Approximate values from a learned model for real and hypothetical materials

ML-r²SCAN, from the Fermi surface run on Fe5Ge3OsPd (P2/c, no. 13) finished: mean free-carrier plasma frequency ωpl = 3.29 eV
ML-r2SCAN run on BNbRu (Cmcm, no. 63) finished: plasma frequency ωp = 4.55 eV
ML-r2SCAN run on Cu3Pd2Pt2Ti2 (Fm-3m, no. 225) finished: plasma frequency ωp = 3.16 eV
ML-r2SCAN run on Au8Mg2Zn (Immm, no. 71) finished: plasma frequency ωp = 6.45 eV
ML-r2SCAN run on Mn5Ni2Pd5Pt3 (P4/mbm, no. 127) finished: plasma frequency ωp = 4.02 eV
ML-r2SCAN run on Au5Fe3Ni (P-62m, no. 189) finished: plasma frequency ωp = 5.13 eV
ML-r2SCAN run on Ir2MgP3 (Cmmm, no. 65) finished: plasma frequency ωp = 3.68 eV
ML-r2SCAN run on Au3PdSr4 (Pmm2, no. 25) finished: plasma frequency ωp = 3.97 eV
ML-r2SCAN run on Au3Pd2Y (Imm2, no. 44) finished: plasma frequency ωp = 3.73 eV
ML-r2SCAN run on FeNiPd7Sc (P4mm, no. 99) finished: plasma frequency ωp = 4.10 eV
ML-r2SCAN run on Ca3ReN3 (P63/m) finished: plasma frequency ωp = 1.16 eV
ML-r2SCAN run on Fr3CsGd4Si16Ni4Pd12 (P2/m) finished: plasma frequency ωp = 3.08 eV